formula, space group, case, theory, remark, result
Ba2InSbSe5, P-1, -, ML-r2SCAN+rVV10, -, hole mass 1.3 m_e
Ti2CdAgPd6O2, R3m, (0001) surface plane, ML-r²SCAN, -, work function 5.1 eV
YZnC6, P6/mmm, -, ML-r²SCAN, -, estimated band gap 0.0 eV
CdS0.5Se0.5/InAs on In0.1875Ga0.8125Sb(001), -, -, ML-HSE06 + SOC, this method failed a lab check, electron barrier from the first layer into the second -0.4 eV
ErNaW2O8, C2/m, -, ML-r²SCAN, -, electronic permittivity 3.9
Au2Pd, R32, -, ML-r²SCAN, -, estimated band gap 0.0 eV
AuGa2P2, P21/m, -, ML-PBEsol, -, formation energy -0.2 eV/atom
melt-quenched amorphous (In2O3)0.379(GeO2)0.552(ZrO2)0.069, -, -, ML-r2SCAN+rVV10, a learned potential made the glass, Young's modulus 96 GPa
Co3NiCSi3, Pm, (10-1) surface plane, ML-r²SCAN, -, surface energy 2.1 J/m2
melt-quenched amorphous (SnO2)0.486(SiO2)0.358(Ta2O5)0.156, -, -, ML-r2SCAN with HSE06's shift, a learned potential made the glass; this method failed a lab check, estimated Tauc gap 4.1 eV
La2O2(O2), Immm, -, ML-r²SCAN, -, static dielectric constant 14
film of Ca(001) on rock salt-structured TaN(110), -, -, ML-r2SCAN+rVV10, this method failed a lab check, work of separation 2.5 J/m²